Surrogate-model predictions

crystal  symmetry  case  functional  remark  result
rhombohedral lanthanum aluminum oxide  No. 167  substitutional tin on the lanthanum site complexed with substitutional silicon on the oxygen site (SnLa–SiO)  surrogate HSE06  shallow levels aren't counted  (5+/3+) level relative to the valence band maximum 2.21 eV
monoclinic ZrO2  P21/c  N on O's site next to interstitial O  estimated HSE06  shallow levels aren't counted  (6+/5+) level relative to the valence band maximum 0.03 eV
wurtzite ZnO  P63mc  C on O's site next to interstitial Cu  ML-predicted HSE06  shallow levels aren't counted  (4+/2+) level relative to the valence band maximum 0.06 eV
zirconium orthosilicate  No. 141  chlorine in an interstitial position complexed with substitutional lanthanum on the zirconium site (Cl_i–La_Zr)  ML-HSE06  shallow levels aren't counted  acceptor ionization energy (0/-) 3.58 eV
zinc-blende SiGe  -  vanadium in an interstitial position complexed with substitutional vanadium on the germanium site, ordered alloy  ML-HSE06  shallow levels aren't counted  (+/0) level relative to the valence band maximum 0.52 eV
alpha-aluminium oxide  -  carbon in an interstitial position complexed with substitutional titanium on the aluminum site (C_i–Ti_Al)  ML-estimated HSE06  shallow levels aren't counted  (3+/2+) level relative to the valence band maximum 1.95 eV
hafnon (hafnium orthosilicate)  -  substitutional strontium on the silicon site complexed with substitutional phosphorus on the silicon site (SrSi–PSi)  ML-predicted HSE06  shallow levels aren't counted  (3+/2+) level relative to the valence band maximum 0.24 eV
beta-gallia  -  substitutional magnesium on the gallium site complexed with substitutional calcium on the gallium site (MgGa–CaGa)  surrogate HSE06  shallow levels aren't counted  (-/2-) level relative to the valence band maximum 1.47 eV